# Machine-learning estimates (not simulated directly)

AlRuSbO6 in P42nm, (100) surface, from the bulk band edges by ML-r²SCAN → ionization potential (IP) 7.0 eV
PrPdPt in Cmcm by ML-r²SCAN → room-temperature resistivity 19 μΩ·cm
Sb in R-3m, dilute Hf solute by ML-r2SCAN+rVV10 → impurity solution energy relative to its pure element 0.7 eV
Zn6CuNi5Pt4 in Cm by ML-r²SCAN → bulk modulus 186 GPa
Mg2ZnRuTe6 in R3 by ML-r²SCAN (remark: without LO-TO splitting) → highest optical phonon frequency at Γ 238 cm-1
Al5As3O3 in Pm by ML-r²SCAN → average electron effective mass 0.3 m₀
Ra3MgTaNbO9 in P3m1 by ML-r²SCAN → average electron effective mass 1.2 m₀
PdFeZnGa in I212121 by ML-r²SCAN → modulus of elasticity in shear 43 GPa
Re3B on an AlGaAs2(001) substrate by ML-r²SCAN → interface energy E_int 2.0 J m-2
glassy Sc0.44Hf0.3Al0.26O1.65 by ML-r2SCAN+rVV10 (remark: a learned potential made the glass) → mass density (ρ) 5.7 g/cm3
zircon-type AmSiO4 by ML-r2SCANh → low-frequency dielectric constant 13
Rb2GeTeO6 in R3 by ML-r²SCAN → effective hole mass 16 m₀
glassy As25Ga5Ge17S38Te15 by ML-HSE (remark: a learned potential made the glass) → estimated electronic band gap ignoring tail states 2.0 eV
Ba2CuTi2F14 in C2/c by ML-r²SCAN → ΔEf -3.6 eV/atom
Na2ZnSb(SH)S3 in P-1, C on S's site by ML-r2SCAN with HSE06 band edges (remark: further charges may be stable) → charge-state transition level (0/−) referenced to the VBM 1.9 eV
Mg2CrWO6(11-1) slab in P21/c by ML-r2SCAN+U → ionization potential (IP) 4.7 eV
PtTe contact to ML GeS by ML-r2SCAN+rVV10 → unrelaxed work of separation W_sep 0.3 J m-2
Rb8Ca8Mg7RuO16 in Cm by ML-r²SCAN → modulus of elasticity in shear 26 GPa
Cu3SrV4Co5Ge5 in P-1 by ML-r2SCAN+rVV10 → bulk modulus 135 GPa
GaP1−xSbx (x = 0.375)–HgxZn1−xSe (x = 0.125) heterointerface, coherently strained to (110)-oriented GaAs by ML-HSE06 + spin-orbit coupling (remark: this method failed a lab check) → Ev(GaP0.625Sb0.375) - Ev(Hg0.125Zn0.875Se) 1.0 eV
PtS2 in R-3m, H_S defect by ML-r2SCAN+rVV10 with HSE06 band edges (remark: further charges may be stable) → charge-state transition level (+/0) referenced to the VBM 0.9 eV
Sr4Ta2O9 in P21/c by ML-r²SCAN → estimated band gap 4.4 eV
Dy2Ge2O7(111) slab in C2/m, from the bulk band edges by ML-r²SCAN (remark: 4f levels left out) → ionization potential (IP) 6.8 eV
Mg2SeS in Pna21, (100) surface by ML-r²SCAN → ionization potential (IP) 6.5 eV
Be2NOF5 in P212121 by ML-PBEsol+U → high-frequency dielectric constant ε∞ 2.0
Co7Ni2(010) slab in Cmcm by ML-r²SCAN → E_surf 2.5 J m-2
GaO1.09N0.27 gate dielectric on 4H-SiC by ML-r2SCAN with hybrid band edges (remark: a learned potential made the glass; this method failed a lab check) → electron tunneling barrier -1.2 eV
Na2Ca3Ta2O9 in R32 by ML-r²SCAN → effective hole mass 5 m₀
monolayer TiS3 on NiSi2(110) by ML-r2SCAN+rVV10 → unrelaxed work of separation W_sep 0.6 J m-2
Ta4AgN2 in Cmcm by ML-r²SCAN → ΔEf -0.6 eV/atom
hexagonal C(0001) on top of RbBr(100) by ML-r2SCAN+rVV10 with HSE06 band edges (remark: this method failed a lab check) → Schottky barrier Φn 3.4 eV
Cs2NbCl4F2 in R-3m by ML-r2SCAN+rVV10 → average electron effective mass 23 m₀